# Machine-learning estimates (not first-principles results)

We ran ML-r2SCAN on cubic Ti4P3 (space group I-43d) and found that its σ_abs/V for a small spherical nanoparticle in water at λ = 400–700 nm is 18 μm²/μm³.
When rhombohedral Ba2Ni3Cu (space group R-3m) is calculated with ML-r2SCAN, the σ_abs/V for a small spherical nanoparticle in water at λ = 400–700 nm is 16 μm²/μm³.